Surrogate-model predictions

Within surrogate HSE06, a nearest-neighbor In_Y–N_O pair in cubic Y₂O₃ (remark: shallow levels aren't counted) is found to have a (4+/3+) charge transition level below the CBM of 4.53 eV.
A nearest-neighbor Sb_Ge–Beᵢ pair in Ge-I was studied in ML-predicted HSE06, where its E_bind for neutral pair from neutral constituents (energy cost of separating the pair) equals 0.35 eV.
As on O's site next to Ta on Ga's site in beta-Ga2O3 [C2/m] was studied in ML-predicted HSE06 (remark: shallow levels aren't counted), where its (+/0) charge transition level above the VBM equals 3.85 eV.
Within surrogate HSE06, a nearest-neighbor Si_B–W_B pair in c-BN is found to have an E_bind for Si_B⁺ + W_B⁻ ⇌ (Si_B-W_B)⁰ (energy cost of separating the pair) of 1.29 eV.
Within estimated HSE06, a nearest-neighbor Fe_Zn–Sc_Zn pair in InGaZnO₄ [No. 10] (chemically ordered alloy) is found to have an E_bind for Fe_Zn⁺ + Sc_Zn⁺ ⇌ (Fe_Zn-Sc_Zn)²⁺ (energy cost of separating the pair) of -0.25 eV.
A nearest-neighbor Mg_Ga–Sr_Ga pair in α-GaN was studied in surrogate HSE06, where its E_bind for n-type limit, EF = Ec (energy cost of separating the pair) equals -0.45 eV.
Within ML-predicted HSE06, a nearest-neighbor V_In–Fᵢ pair in zinc blende InP is found to have an E_bind for V_In⁰ + Fᵢ⁺ ⇌ (V_In-Fᵢ)⁺ (energy cost of separating the pair) of 1.45 eV.
Within estimated HSE06, Bi on Si's site next to interstitial K in diamond cubic Si [Fd-3m] is found to have an E_bind for Bi_Si⁰ + Kᵢ⁺ + e⁻ ⇌ (Bi_Si-Kᵢ)⁰ (energy cost of separating the pair) of 0.11 eV.
A nearest-neighbor Sn_W–Ti_W pair in tungstenite (WS₂) [No. 194] was studied in ML-predicted HSE06 (remark: shallow levels aren't counted), where its (−/2−) charge transition level above the VBM equals 0.54 eV.
Within surrogate HSE06, a nearest-neighbor Sn_C–Coᵢ pair in diamond (C) (remark: shallow levels aren't counted) is found to have a (0/−) charge transition level above the VBM of 4.11 eV.
A nearest-neighbor K_Be–Ta_Be pair in α-BeO was studied in estimated HSE06, where its E_bind for K_Be⁻ + Ta_Be²⁻ ⇌ (K_Be-Ta_Be)³⁻ (energy cost of separating the pair) equals -0.51 eV.
A nearest-neighbor Al_Si–Fᵢ pair in 4H-SiC was studied in ML-estimated HSE06, where its E_bind for Al_Si⁻ + Fᵢ⁺ ⇌ (Al_Si-Fᵢ)⁰ (energy cost of separating the pair) equals 1.04 eV.
A nearest-neighbor Fe_Hf–Niᵢ pair in m-HfO₂ was studied in ML-predicted HSE06, where its E_bind for Fe_Hf⁻ + Niᵢ⁺ ⇌ (Fe_Hf-Niᵢ)⁰ (energy cost of separating the pair) equals 1.02 eV.
V_Ge-mediated Be_Ge diffusion in rutile GeO₂ (q = -6) was studied in ML-estimated HSE06, where its migration barrier equals 2.28 eV.
Within ML-predicted HSE06, a nearest-neighbor Coᵢ–Mgᵢ pair in periclase (MgO) (remark: shallow levels aren't counted) is found to have a (5+/4+) charge transition level above the VBM of 0.45 eV.
A nearest-neighbor Fe_Al–Li_Al pair in corundum (Al₂O₃) was studied in ML-estimated HSE06 (remark: shallow levels aren't counted), where its (3+/2+) charge transition level above the VBM equals 0.08 eV.